Estimates for ideal, clean interfaces

NiSb(10-11) (P6₃/mmc) on a Nb₄O₅(100) (P4₂/nmc) substrate by ML-predicted r²SCAN+rVV10 -> work of separation 3 J/m²
P6/mmm TaB2(10-11) on I4/mmm Y2BiO2(101) by ML-predicted r²SCAN+rVV10 -> work of separation 1.35 J/m²
Ba₂Nb₅O₉(001) (P4/mmm) on a CdSe(110) (F-43m) substrate by ML-predicted r²SCAN+rVV10 (remark: this method failed a lab check: work of separation) -> work of separation 0.78 J/m²
Mo₃Ge(100) (Pm-3n) on an YCu₅(10-10) (P6/mmm) substrate by ML-predicted r²SCAN+rVV10 -> work of separation 3.38 J/m²
NdS₂(100) (P2₁/c) on a SnF₄(001) (I4/mmm) substrate by ML-predicted r²SCAN+rVV10 -> work of separation 0.77 J/m²
Co₂B(110) (I4/mcm) on a WC(10-10) (P-6m2) substrate by ML-predicted r²SCAN+rVV10 -> work of separation 5.33 J/m²
YIr₂(100) (Fd-3m) on a LiBr(110) (Fm-3m) substrate by ML-predicted r²SCAN+rVV10 (remark: this method failed a lab check: work of separation) -> work of separation 0.75 J/m²
BiVO₄(010) (C2/c) on a GeSb₂Te₄(0001) (R-3m) substrate by ML-predicted r²SCAN+rVV10 -> work of separation 0.31 J/m²
TiSe₂(0001) (P-3m1) on a Pt₃Si(110) (C2/m) substrate by ML-predicted r²SCAN+rVV10 -> work of separation 1.05 J/m²
CuPd(110) deposited on Bi₂O₃(−101) (bismite structure) by ML-predicted r²SCAN+rVV10 (remark: this method failed a lab check: a work of adhesion's change between two substrates) -> work of separation 1.08 J/m²
TiAl₃(101) (I4/mmm) on a Ti₃O(10-11) (P-31c) substrate by ML-predicted r²SCAN+rVV10 -> work of separation 3.65 J/m²
PrB₆(111) (Pm-3m) on a Ta₅Ge₃(101) (I4/mcm) substrate by ML-predicted r²SCAN+rVV10 -> work of separation 2.98 J/m²
Cu₃Ge(100) (Pmmn) on a Zr₅Te₆(10-11) (P-3m1) substrate by ML-predicted r²SCAN+rVV10 -> work of separation 1.01 J/m²
MgNb₂O₆(100) (Pbcn) on a Ba₃V₂O₈(0001) (R-3m) substrate by ML-predicted r²SCAN+rVV10 -> work of separation 1.58 J/m²
P-3m1 SrMg2As2(0001) on P63mc CdSe(0001)B by ML-predicted r²SCAN+rVV10 -> work of separation 0.89 J/m²
HoTl(100) (Pm-3m) on a KLaO₂(0001) (R-3m) substrate by ML-predicted r²SCAN+rVV10 (remark: this method failed a lab check: work of separation) -> work of separation 0.43 J/m²